Estimates from a network trained on simulations.

ScIr on Ga2AsP(001)
functional: ML-DFT (r2SCAN)
interfacial energy: 0.56 J m⁻²

Pd$_5$B$_2$/CdS(10$\bar{1}$0)
functional: ML-DFT (r2SCAN)
interfacial energy: 0.85 J m⁻²

InP$_3$/4H-SiC(0001)
functional: ML-DFT (r2SCAN)
interfacial energy: 1.66 J m⁻²

Rh$_2$Si/β-Ga$_2$O$_3$($\bar{2}$01)
functional: ML-DFT (r2SCAN)
interfacial energy: 1.30 J m⁻²

ErGa3 on SiGe(001)
functional: ML-DFT (r2SCAN)
interfacial energy: 0.54 J m⁻²

ScCu2Ga on GaSb(001)
functional: ML-DFT (r2SCAN)
interfacial energy: 0.30 J m⁻²

YIr2 on O-terminated diamond(110)
functional: ML-DFT (r2SCAN)
interfacial energy: -0.19 J m⁻²

RuAl on α-Ga2O3(0001)
functional: ML-DFT (r2SCAN)
interfacial energy: -0.24 J m⁻²

Ti2N on InGaAs2(001)
functional: ML-DFT (r2SCAN)
interfacial energy: 0.67 J m⁻²

YSn$_3$/Ge(111)
functional: ML-DFT (r2SCAN)
interfacial energy: 0.13 J m⁻²

Be/diamond(110)
functional: ML-DFT (r2SCAN)
interfacial energy: 3.65 J m⁻²

MgIn/GaAs(110)
functional: ML-DFT (r2SCAN)
interfacial energy: 0.29 J m⁻²

ScNi$_2$/Si(001), with Zr segregated at the interface
functional: ML-DFT (r2SCAN)
interfacial energy: -0.25 J m⁻²

Ti$_2$In$_5$/Si(110), with Ge segregated at the interface
functional: ML-DFT (r2SCAN)
interfacial energy: 0.79 J m⁻²

Nb6C5 on α-Ga2O3(0001)
functional: ML-DFT (r2SCAN)
interfacial energy: -0.34 J m⁻²

ZrZn2 on Ge(001)
functional: ML-DFT (r2SCAN)
interfacial energy: 0.23 J m⁻²

PdSn$_3$/c-BN(001)
functional: ML-DFT (r2SCAN)
interfacial energy: 4.64 J m⁻²

La$_2$Ni$_3$/InAlP$_2$(001)
functional: ML-DFT (r2SCAN)
interfacial energy: -1.98 J m⁻²

La$_2$Ni$_3$/3C-SiC(001)
functional: ML-DFT (r2SCAN)
interfacial energy: 1.00 J m⁻²

Fe$_2$P/GaSb(001)
functional: ML-DFT (r2SCAN)
interfacial energy: 1.99 J m⁻²

AuCu$_3$/Si(111), with As segregated at the interface
functional: ML-DFT (r2SCAN)
interfacial energy: 0.58 J m⁻²

Nb$_6$C$_5$/InGaAs$_2$(110)
functional: ML-DFT (r2SCAN)
interfacial energy: 1.16 J m⁻²

CrB$_2$/Ga$_2$AsSb(110)
functional: ML-DFT (r2SCAN)
interfacial energy: 1.55 J m⁻²

NbB/N-terminated diamond(110)
functional: ML-DFT (r2SCAN)
interfacial energy: 5.07 J m⁻²

RuB$_2$/ZnTe(001)
functional: ML-DFT (r2SCAN)
interfacial energy: 1.65 J m⁻²

Ni$_3$B/Si(110), with Y segregated at the interface
functional: ML-DFT (r2SCAN)
interfacial energy: -0.34 J m⁻²

RhGe/GaN(0001)
functional: ML-DFT (r2SCAN)
interfacial energy: 1.69 J m⁻²

WIr$_3$/β-Ga$_2$O$_3$(100)
functional: ML-DFT (r2SCAN)
interfacial energy: 2.84 J m⁻²

Lu$_5$Si$_3$/Si(001), with F segregated at the interface
functional: ML-DFT (r2SCAN)
interfacial energy: -0.26 J m⁻²

CoSi$_2$/α-Ga$_2$O$_3$(11$\bar{2}$0)
functional: ML-DFT (r2SCAN)
interfacial energy: -0.87 J m⁻²

PtSi/GaSb(001)
functional: ML-DFT (r2SCAN)
interfacial energy: 0.48 J m⁻²

PdZn on O-terminated diamond(111)
functional: ML-DFT (r2SCAN)
interfacial energy: -1.99 J m⁻²